Estimates from a network trained on simulations (not simulated directly)

Pr2Au2In (Immm), (101) surface; ML-r2SCAN; direction-averaged surface stress (tensile positive) 0.72 N/m
triclinic Zn₂AgSn₇Br₁₉ (P1, no. 1); ML-r2SCAN+rVV10; total magnetic moment per atom 0.000 μB per atom
LaTa2InSi (P-1); ML-r2SCAN; interband part of Im ε(ω) at a photon energy of 1.5 eV 23.6
tetragonal BaCuO₂ (I4₁/amd, no. 141); ML-r2SCAN+rVV10; total magnetic moment per atom 0.000 μB per atom